Neural-network predictions for possibly hypothetical materials.

| Crystal | Space group | Method | Remark | Result |
|---|---|---|---|---|
| Th2N2Se | P-3m1, no. 164 | ML-r²SCAN | - | shear modulus 64 GPa |
| (201) CrVSe4 surface | P2/m, no. 10 | ML-r2SCAN+rVV10 | - | surface energy 0.37 J/m² |
| a-Te0.73In0.27 | - | ML-r2SCAN with HSE06's shift | a learned potential made the glass; this method failed a lab check | predicted Tauc gap 0.81 eV |
| trigonal Ge2Sb2Te5(0001) on tetragonal SrHCl(001) | - | ML-r2SCAN+rVV10 with HSE06 band edges | - | valence offset (film less substrate) 2.31 eV |